formula	symmetry	method	interband imaginary permittivity ε″ at 3 eV
AgTaMoS4	Cm, monoclinic	ML-r2SCAN+rVV10	10
Ti2MoIn	P4/mmm	ML-r²SCAN	22
MgFe4Ru5	P4/mmm, tetragonal	ML-r²SCAN	22
Ag5Ge4	I4/mmm	ML-r²SCAN	11